compound  space group  functional  hole effective mass [mₑ]
Na3SF  No. 62  ML-r²SCAN  1.93